Machine-learning estimates, not calculations

We ran ML-predicted r2SCAN+rVV10 on P4/mmm FePt(100) on R-3m TlSbTe2(11-20) (remark: this method failed a lab check: work of separation) and found that its W_sep is 1.8 J/m². When Cmcm TiSi2(010) on P63/mmc Er(10-11) is calculated with ML-predicted r2SCAN+rVV10, the W_sep is 3.47 J/m². We ran ML-predicted r2SCAN+rVV10 on a GeO2(01-11) [P3_121]/PbSe(110) [Fm-3m] stack and found that its W_sep is 1.14 J/m². We ran ML-predicted r2SCAN+rVV10 on a Cu3Ge(100) [Pmmn]/La10Si8O3(10-10) [P6/mmm] stack and found that its W_sep is 2.16 J/m². We ran ML-predicted r2SCAN+rVV10 on Fm-3m HfO2(111) on Pm-3m BaZrO3(100) and found that its W_sep is 1.47 J/m². When a Ni3C(10-14) [R-3c]/Ba2ZnAs2(010) [Ibam] stack is calculated with ML-predicted r2SCAN+rVV10 (remark: this method failed a lab check: work of separation), the W_sep is 1.78 J/m². We ran ML-predicted r2SCAN+rVV10 on a V(100) [Im-3m]/SrNb4O6(001) [P4/mmm] stack and found that its W_sep is 3.46 J/m². When a Cu(100) [Fm-3m]/Zn3P2(001) [P4_2/nmc] stack is calculated with ML-predicted r2SCAN+rVV10 (remark: this method failed a lab check: work of separation), the W_sep is 1.74 J/m². When a RbDyO2(0001) [R-3m]/Pb3O4(110) [Pbam] stack is calculated with ML-predicted r2SCAN+rVV10, the W_sep is 0.71 J/m². When a Nb3B2(100) [P4/mbm]/Cu(100) [Fm-3m] stack is calculated with ML-predicted r2SCAN+rVV10, the W_sep is 3.27 J/m². When a Cu3Al(100) [Pmmn]/ZnSb2O6(101) [P4_2/mnm] stack is calculated with ML-predicted r2SCAN+rVV10 (remark: this method failed a lab check: work of separation), the W_sep is 1.87 J/m². We ran ML-predicted r2SCAN+rVV10 on a RbSmO2(0001) [R-3m]/BiPO4(10-10) [P3_121] stack and found that its W_sep is 0.55 J/m². We ran ML-predicted r2SCAN+rVV10 on a SrHfO3(010) [Pnma]/PdSe2(001) [Pbca] stack and found that its W_sep is 0.76 J/m². We ran ML-predicted r2SCAN+rVV10 on a PtGe(001) [Pnma]/TaAs(103) [I4_1md] stack and found that its W_sep is 1.63 J/m². We ran ML-predicted r2SCAN+rVV10 on a ZrN(100) [Fm-3m]/SrMg2Sb2(10-11) [P-3m1] stack (remark: this method failed a lab check: work of separation) and found that its W_sep is 0.87 J/m². When a NbRu(101) [P4/mmm]/TaNi3(001) [Pmmn] stack is calculated with ML-predicted r2SCAN+rVV10, the W_sep is 4.67 J/m².